Output of a DFT surrogate for possibly hypothetical materials (not calculations)

Zr3Cu2Pd7 (R-3m) was studied in ML-r²SCAN, where its bulk modulus equals 170 GPa.